Output of a DFT surrogate for real and hypothetical materials (not first-principles results).

Calculations on the (100) surface of La8Gd8Al16O47 in Pm with ML-r²SCAN yield an ionization energy of 3.36 eV.
Calculations on the (111) surface of GeSi in F-43m with ML-r²SCAN yield an ionization energy of 5.02 eV.